# Approximate values from a learned model for known or invented materials

ML-RPBE run on Ni20Cr2GaB6 (space group Fm-3m), (111) surface finished: adsorption energy of OH by RPBE = -0.35 eV
ML-r²SCAN run on Cu3MoO6Sc2 (space group P6_3/mmc) finished: shear modulus = 43.6 GPa
ML-r2SCAN+rVV10 run on AgSbScSe2 (space group Cmc2_1) finished: formation energy = -0.91 eV per atom
ML-HSE run on Y2MgAl4HfO12 (space group Pm) finished: static dielectric constant = 17.2
ML-r2SCAN+rVV10 with HSE06 band edges run on Ag3PS4 (100) with a LiCl (100) overlayer finished: valence offset (film less substrate) = -2.04 eV
ML-r2SCAN+rVV10 run on Ca2Al5Ge5Ir4 (space group P-6m2) finished: bulk modulus = 128 GPa
ML-r²SCAN run on Mg4SeTe3 (space group R3m), (41-50) surface finished: ionization potential = 5.99 eV
ML-r²SCAN run on Ba2PaAmO6 (space group R-3m) finished: predicted band gap = 0.59 eV
ML-r2SCAN+rVV10 run on CoAl(110) on LiTaO3(10−10) (lithium niobate structure) (remark: this method failed a lab check) finished: work of separation = 1.23 J/m²
ML-r2SCAN with HSE06's shift run on Zr20.8Ta10.7O68.5 glass (remark: a learned potential made the glass; this method failed a lab check) finished: predicted Tauc gap = 4.84 eV
ML-r²SCAN run on Al8C9Co15N6Ta12Y10 (space group P-1) finished: predicted band gap = 0.00 eV
ML-r²SCAN run on As2NOTi4 (space group P-3m1) finished: formation energy = -1.58 eV per atom
ML-r²SCAN run on La3Mg2Cu4 (space group C2/m) finished: plasma frequency = 3.38 eV
ML-r2SCAN+rVV10 run on K2O4SnZr (space group C2/c) finished: predicted band gap = 2.38 eV
ML-HSE06 + spin-orbit coupling run on Al0.8125Ga0.1875Sb/Hg0.3125Zn0.6875S0.0625Te0.9375 on InP(110) (remark: this method failed a lab check) finished: electron barrier from the first layer into the second = -0.07 eV
ML-r2SCAN with hybrid band edges run on a-Dy2O3–GaSb interface (remark: a learned potential made the glass; this method failed a lab check; 4f levels left out) finished: electron barrier = 1.92 eV
ML-r²SCAN run on Y3Si5 on AlP(110) finished: interface energy = 0.24 J/m²
ML-r²SCAN run on a-SiO2/crystalline HfNbN2 interface (remark: a learned potential made the glass; this method failed a lab check) finished: effective work function = 4.70 eV
ML-r²SCAN run on GeMg2O4 (space group Pnma), (100) surface finished: surface energy = 1.14 J/m²
ML-r²SCAN run on LuO3Tl (space group Pnma) finished: static dielectric constant = 28.0
ML-r²SCAN run on IrPt3 (space group Pnma), V_Pt^{×}, μ_Pt at the Pt-rich limit finished: formation energy = 0.74 eV
ML-r²SCAN run on Ba3GaO4 (space group Pnma) (remark: without LO-TO splitting) finished: highest zone-center phonon frequency = 625 cm⁻¹
ML-RPBE run on C4Na5S2 (space group Cmcm), (111) surface finished: adsorption energy of O by RPBE = 0.51 eV
ML-r²SCAN run on Ba3Mo4O12 (space group Im-3m), (411) surface finished: surface energy = 1.25 J/m²